Mn4V15Co3Rh2 [P4/mmm] | ML-r2SCAN | reflectance trough wavelength: 462 nm
PdNi2Mn2Sr2 [P4] | ML-r2SCAN+rVV10 | reflectance trough wavelength: 500 nm
Ag5SeTe6 [C2/m] | ML-r2SCAN+rVV10 | reflectance trough wavelength: 482 nm
TiPdP [Pnma] | ML-r2SCAN | reflectance trough wavelength: 481 nm